Surrogate-model predictions

Li(110) on Si-ended Mo3Si(110) (A15 structure) / ML-r2SCAN+rVV10 (remark: this method has passed no lab check, and failed one on pairs that react) / work of separation: 2.2 J/m²
I222 Ag2BaSnS4(100) on R-3m KYS2(0001) / ML-r2SCAN+rVV10 / work of separation: 0.24 J/m²
cubic CaS (100) on cubic RuTe2 (100) / ML-r2SCAN+rVV10 / work of separation: 0.35 J/m²
hexagonal MnBi (10-10) on monoclinic As2S3 (010) / ML-r2SCAN+rVV10 (remark: this method failed a lab check: work of separation) / work of separation: 0.83 J/m²
orthorhombic AuSn4 (010) on cubic VN (100) / ML-r2SCAN+rVV10 / work of separation: 0.93 J/m²
cubic CuAu3 (110) on orthorhombic La2TiO5 (100) / ML-r2SCAN+rVV10 (remark: this method failed a lab check: work of separation) / work of separation: 1.42 J/m²
hexagonal SrPd5 (10-10) on cubic NdPt2 (100) / ML-r2SCAN+rVV10 / work of separation: 3.52 J/m²
film of Ni (111) on Sc-terminated aluminium diboride-structured ScB2 (11−21) / ML-r2SCAN+rVV10 (remark: this method has passed no lab check, and failed one on pairs that react) / work of separation: 3.1 J/m²